The numbers that follow are not calculations or measurements: all are machine-learned estimates of what the specified method would give. Some random noise has been added.

The pairing energy (positive means attraction) for neutral pair from neutral constituents that ML-DFT-HSE06 assigns to the Y–Ta complex (Y_Ge–Ta_i) in zinc-blende SiGe (alloy in an ordered configuration) is about 2.2 eV.
In ML-DFT-r2SCAN, the segregation energy associated with the TiPt3/Si(111) heterointerface hosting an interstitial Mo atom (remark: an idealized interface) is about -1.9 eV.
The ML-DFT-r2SCAN dopant segregation energy (positive if the dopant prefers the semiconductor interior to every interface site) for the C_Si substitutional defect where IrSi meets SiGe(001) (remark: an idealized interface) is 0.11 eV.
For the (Cr_Mo–Pd_i) defect complex in molybdenite (molybdenum disulfide) (P6_3/mmc, No. 194), ML-DFT-HSE06 gives the pairing energy (neutral defects, isolated defects minus complex) as about 0.75 eV.
Going by ML-DFT-HSE06, the E_b (neutral defects, isolated defects minus complex) for Sb on B's site next to interstitial Cr in h-BN (P63/mmc) should be 1.4 eV.
This section concerns a layer of Pb(111) on a substrate of molybdenum disilicide-type MoSi2(001) with a sheet density of 2.9e14 N atoms per cm² sandwiched between them (remark: not checked against measurements), whose relaxed separation work (lower of the values for leaving the impurity on the film or on the substrate) in ML-DFT-r2SCAN is about 0.9 J m⁻².
We report the ML-r²SCAN+rVV10 relaxed work of separation (cost per unit area of detaching the film, with the impurity on the more favourable face) for Re(0001) on tugarinovite-type MoO2(-101) with an amount of C equivalent to 0.38 ML between them (remark: this method has passed no lab check, and failed one on pairs that react) as 2.1 J m⁻².
Turning to a pair made of an Ag atom occupying a Ge lattice site and a Sr atom occupying a Ge lattice site in zinc-blende Si0.5Ge0.5 (chemically ordered alloy), the ML-DFT-HSE06 pairing energy (neutral pair from neutral constituents, positive means attraction) amounts to 0.7 eV.
Next is Ag at an interstitial site adjacent to Ta at an interstitial site (Ag_i–Ta_i) in α-SnO, where ML-DFT-HSE06 puts the binding energy Eb for neutral defects (energy cost of separating the pair) at 0.30 eV.
The predicted work of separation (relaxed separated slabs minus the joined interface, per unit area, with the impurity on its preferred side) for Cd(0001) bonded to Al2O3(100) (β-gallia type) with 1/2 ML of N in between (remark: not checked against measurements), using ML-DFT-r2SCAN, is about 0.3 J m⁻².
For reference, the ML-DFT-HSE06 binding energy (positive if they attract) (between neutral defects) for a complex of Mo replacing Sn and Sb replacing Sn in rutile tin dioxide is about 1.6 eV.
Question: For In(101) on B-ended aluminium diboride-type MgB2(0001) with 0.88 ML of Cr between them (remark: this method has passed no lab check, and failed one on pairs that react), what is the separation energy per unit area (after relaxation, impurity kept on the side that minimizes the energy) in ML-r²SCAN+rVV10? Answer: 2.72 J m⁻².
Property: relaxed adhesion energy (work per area to split the interface, minimized over which surface keeps the impurity); system: Fe(110) bonded to rutile-type ZnF2(110) with 9.7e14 atoms/cm² of B in between (remark: not checked against measurements); ML-DFT-r2SCAN value: 0.1 J m⁻².
For Ti on Al's site next to interstitial Ag in rhombohedral LaAlO3 (R-3c), the Eb for neutral defects (energy cost of separating the pair) at the ML-DFT-HSE06 level of theory is 0.04 eV.
